ML-HSE predicts that KNaThCl6 [P-31c] has an estimated energy band gap of 6.62 eV.